Machine-learning estimates, not calculations

When P at the O position adjacent to Fe in an interstitial position in α-quartz SiO2 (P3_221) is calculated with estimated HSE06 hybrid DFT, the binding energy of the complex (E_F at midgap, energy released on pairing) is 1.91 eV. When interstitial Cr next to interstitial vanadium (V, which isn't a vacancy) in diamond cubic Si (Fd-3m) is calculated with ML-estimated HSE06 hybrid DFT, the binding energy of the complex (Cr_i^+ + vanadium_i^+ → (Cr_i-vanadium_i)^2+, energy released on pairing) is 0.33 eV. When N at the O position adjacent to K in an interstitial position in quartz-type GeO2 is calculated with ML-predicted HSE06 hybrid DFT, the binding energy of the complex (N_O^- + K_i^+ → (N_O-K_i)^0, energy released on pairing) is 1.25 eV. We ran estimated HSE06 hybrid DFT on I at the N position adjacent to Sn at the Ga position in hexagonal GaN (remark: shallow levels aren't counted) and found that its E(3+/+) - E_VBM is 2.23 eV. When Sb diffusing interstitially in Ge (Fd-3m) (diamond-cubic, charge state 0) is calculated with ML-predicted r2SCAN meta-GGA, the migration barrier is 0.69 eV. When Al at the Zr position adjacent to Be in an interstitial position in monoclinic ZrO2 (P2_1/c) is calculated with ML-predicted HSE06 hybrid DFT, the binding energy of the complex (Al_Zr^- + Be_i^0 → (Al_Zr-Be_i)^-, energy released on pairing) is 0.76 eV. When diffusion of the Cu_C-V_C complex in SiC (F-43m) (3C, charge state +1) is calculated with estimated HSE06 hybrid DFT, the migration barrier is 4.76 eV. We ran ML-r2SCAN meta-GGA on P diffusing interstitially in Si2N2O (Cmc2_1) (orthorhombic, charge state +3) and found that its migration barrier is 1.37 eV. When N at the O position adjacent to an O-on-Zn antisite defect in B4 ZnO is calculated with ML-predicted HSE06 hybrid DFT, the binding energy of the complex (N_O^0 + O_Zn^+ → (N_O-O_Zn)^+, energy released on pairing) is 2.85 eV. We ran ML-HSE06 hybrid DFT on Cr diffusing interstitially in Al2O3 (R-3c) (corundum, charge state +2) and found that its migration barrier is 3.86 eV. We ran surrogate HSE06 hybrid DFT on Ca at the Al position adjacent to Mn at the Al position in 2H-AlN (remark: shallow levels aren't counted) and found that its E(2+/+) - E_VBM is 0.1 eV. When N at the O position adjacent to a vacancy on the Hf sublattice in ferroelectric orthorhombic HfO2 is calculated with ML-HSE06 hybrid DFT, the binding energy of the complex (Fermi level at the host's own trapped hole's level, energy released on pairing) is 4.01 eV.